| Formula | Space group | Method | Refractive index at 589 nm (along c) |
|---|---|---|---|
| rhombohedral SrMnF₆ | R3̄m | ML-r2SCAN shifted to the HSE06 gap | 1.70 |
| monoclinic Y₃Tm₂Bi₄Cl₃O₁₂ | P2₁ | ML-r2SCAN shifted to the HSE06 gap | 2.16 |
| tetragonal NaFeOSe | P4/nmm | ML-r2SCAN shifted to the HSE06 gap | 2.45 |
| orthorhombic LiBNH₅ | Pbca | ML-r2SCAN+rVV10 shifted to the HSE06 gap | 1.59 |